Estimates, from a fitted model

# ML-estimated Debye temperature Θ_D [K]; ML-estimated melting point [K]; ML-estimated modulus of rigidity [gigapascals]; ML-estimated Vickers hardness [GPa]
BaSi$_{3}$Ir (I4mm): 340 1679 57 6.6
NaPAu$_{3}$: 150 904 18 2.03
Cd$_{0.6}$Tl$_{0.4}$ intermetallic: 100 459 6.9 0.57
Na$_{2}$AgBi intermetallic (Cmcm): 170 774 11 0.95
lanthanum silver antimonide La$_{5}$AgSb$_{3}$: 200 1807 28 2.75
P$_{17}$S$_{15}$: 200 542 6.7 0.84
LuNi$_{2}$O$_{2}$C: 350 1626 67 8.8
SnRhFe2: 310 1514 59 4.11
CeZnCu intermetallic: 220 998 23 3.10
TeAsGa: 230 1025 24 2.38
aluminum gallium antimonide Al$_{0.87}$Ga$_{0.13}$Sb: 290 1166 31 4.00
BiH3: 150 322 7.4 1.06
K0.1Sr0.9As2Ru2 (I4/mmm): 260 1641 42 4.39
NbTaCeFe intermetallic: 210 1447 35 4.78
Co$_{2}$C$_{5}$Cl$_{4}$O$_{2}$: 190 622 7.0 2.52
RbTmGeS4: 220 1290 15 2.25
Al$_{0.26}$Ta$_{0.75}$Co$_{0.495}$Ni$_{0.495}$ intermetallic: 330 1782 80 10.9
Ba$_{3}$NaScAl$_{12}$Se$_{23}$: 220 1384 17 2.89
Au$_{0.93}$Zr$_{0.07}$ intermetallic: 160 1282 29 1.92
Ce2Sb3Ni9: 290 1467 49 4.93
CdGeP$_{1.94}$As$_{0.06}$: 340 1065 37 7.1
Bi$_{2}$BS: 160 857 19 1.76
Hf$_{3}$Mn intermetallic: 240 1829 55 4.89
cerium rubidium arsenide Ce$_{2}$Rb$_{3}$As$_{5}$: 180 1303 16 2.48